Ba3Cr5P8 (space group R-3m) by ML-r2SCAN -> interband ε2 (0.5 eV) 25.3
CsRhSn (space group Pnma, #62) by ML-r2SCAN -> interband ε2 (0.5 eV) 28.9
MgAg2Ge (space group P4/mmm) by ML-r2SCAN -> interband ε2 (0.5 eV) 33.0
Hf₂Rh₅Ir (space group Amm2, #38) by ML-r2SCAN -> interband ε2 (0.5 eV) 62
Ru3Mg8 (space group C2/m) by ML-r2SCAN -> interband ε2 (0.5 eV) 40.3
Zr₂CuAg (space group P4mm, #99) by ML-r2SCAN -> interband ε2 (0.5 eV) 14.5
ScMg₈Pt₆ (space group R3̄, #148) by ML-r2SCAN -> interband ε2 (0.5 eV) 78
TiMo₂Si₆ (space group Fmmm, #69) by ML-r2SCAN -> interband ε2 (0.5 eV) 22.4